Estimates, from a fitted model

For each compound: ML-estimated thermal conductivity [W/(m K)]; ML-estimated highest phonon frequency [cm⁻¹]; ML-estimated Debye characteristic temperature [kelvin]; ML-estimated volume per atom [Å³]; ML-estimated enthalpy of formation [eV/atom]
BeF<sub>6</sub>Hf 5.1 829 380 14.27 -3.86
Al<sub>0.94</sub>B<sub>0.06</sub>N 22 857 950 10.21 -1.60
rhombohedral BaGa<sub>2</sub>SiSe<sub>6</sub> [#146] 0.65 443 220 26.1 -1.09
Na<sub>3</sub>NbS<sub>3.87</sub>Se<sub>0.13</sub> 1.0 429 250 23.0 -1.27
KMg4Sb3O 1.8 406 250 24.5 -0.98
Y<sub>0.99</sub>Lu<sub>0.01</sub>I<sub>3</sub> 1.0 185 120 42.4 -1.61
Sr<sub>5</sub>CaBe<sub>3</sub>Ga<sub>6</sub>Se<sub>18</sub> 0.8 500 230 25.1 -1.33
Ba3Sr5Zr3Sb6 1.0 184 190 34.1 -0.94
cesium zinc trifluoride (CsZnF<sub>3</sub>) 2.0 415 270 17.15 -2.86
Sr<sub>2</sub>SmTaO<sub>6</sub> 2.1 780 410 14.50 -3.45
NaN<sub>2</sub> 11 2110 370 13.56 -0.06
Si<sub>2</sub>Sb<sub>2</sub>O<sub>5</sub> 5.3 996 330 16.56 -2.19
Cu<sub>3</sub>SiTe<sub>3</sub> 1.3 350 210 23.2 -0.19
Co2O3 17 675 620 8.95 -1.27
HgBi<sub>3</sub> 7.8 88.8 95 30.1 -0.01
InGaSe<sub>3</sub> 1.1 284 200 26.5 -0.73